# Surrogate-model predictions for possibly hypothetical materials (not simulated directly)

crystal & space group & system & functional & remark & result \\
\hline
bilayer Nb2NiSe6 & - & - & ML-r²SCAN+rVV10 & this method failed a lab check & interfacial work of separation 0.347 J m⁻² \\
NiGe(001) [Pnma] on top of Cu2HgSiTe4(110) [I-42m], fit 3 & - & - & ML-r²SCAN+rVV10 & this method failed a lab check & separation work 1.14 J m⁻² \\
La4Hf5GeSb4 & P63/mcm & (10-11) surface & ML-DFT-PBEsol & - & vacuum work function 3.28 eV \\
AlVBO4 & Imma, orthorhombic & - & ML-DFT-r2SCAN & - & electron band mass 1.47 m0 \\